Compound	Symmetry	System	Method	Surface energy γ [J m⁻²]
orthorhombic GeN<sub>2</sub>Zr<sub>4</sub>	Cmcm	(130) face	ML-r2SCAN	1.52
triclinic F<sub>24</sub>O<sub>6</sub>Sb<sub>11</sub>Tl	P1	(10-1) face	ML-r2SCAN+rVV10	0.28
monoclinic K<sub>2</sub>O<sub>4</sub>S	C2/m	(40-1) face	ML-r2SCAN+rVV10	0.39
monoclinic S<sub>4</sub>V<sub>2</sub>Y	C2/m	(100) face	ML-r2SCAN	0.95
monoclinic Al<sub>2</sub>Pd<sub>2</sub>Y	P2<sub>1</sub>/m	(001) face	ML-r2SCAN	1.41
tetragonal AsB<sub>2</sub>Mn<sub>12</sub>P<sub>5</sub>V<sub>5</sub>	P-4m2	(001) face	ML-PBEsol	2.28
orthorhombic AgAs<sub>3</sub>AuCa<sub>6</sub>F<sub>7</sub>	Pmmn	(100) face	ML-r2SCAN	0.60
rhombohedral Cu<sub>12</sub>Dy<sub>2</sub>Pd<sub>5</sub>	R-3m	(11-20) face	ML-r2SCAN	1.62
trigonal Br<sub>7</sub>C<sub>8</sub>ClF<sub>24</sub>	P-3	(2-1-15) face	ML-r2SCAN+rVV10	0.11
orthorhombic CaF<sub>4</sub>Na<sub>2</sub>	Cmmm	(100) face	ML-r2SCAN+rVV10	0.44
tetragonal In<sub>2</sub>Pd<sub>3</sub>	P4/mmm	(105) face	ML-r2SCAN	1.09
orthorhombic Ca<sub>3</sub>Ge<sub>4</sub>N<sub>6</sub>Si<sub>2</sub>Ti<sub>9</sub>	Imm2	(110) face	ML-r2SCAN	1.36
tetragonal As<sub>4</sub>Au<sub>6</sub>Ca<sub>2</sub>Li<sub>4</sub>S<sub>13</sub>	I-42m	(110) face	ML-r2SCAN	0.30
tetragonal GaHfSn<sub>2</sub>	P4/mmm	(100) face	ML-r2SCAN+rVV10	0.72
monoclinic N<sub>9</sub>ThY<sub>5</sub>	Cm	(001) face	ML-r2SCAN	1.06
triclinic Cd<sub>8</sub>F<sub>6</sub>Sb	P1	(001) face	ML-r2SCAN	0.26
Cu2CSe3	P1	(10-1) surface	ML-r2SCAN	0.19
orthorhombic F<sub>10</sub>SSrZn<sub>2</sub>	Pmm2	(111) face	ML-r2SCAN	0.33
Y₂Pt₄GaPb	P3̄m1	(0001) facet	ML-PBEsol	1.22
orthorhombic B<sub>2</sub>SZn<sub>6</sub>	Immm	(021) face	ML-r2SCAN	0.62
orthorhombic Fe<sub>2</sub>O<sub>8</sub>UZr	Cmmm	(100) face	ML-r2SCAN+U	0.79
Sr4Hf3Si(LaO3)8	R-3	(01-12) surface	ML-r2SCAN	1.04
hexagonal In<sub>3</sub>K<sub>6</sub>Mo<sub>3</sub>Pt<sub>3</sub>Tm	P-6	(0001) face	ML-r2SCAN	0.17
Ni2Se3	Cm	(31-2) surface	ML-r2SCAN	0.39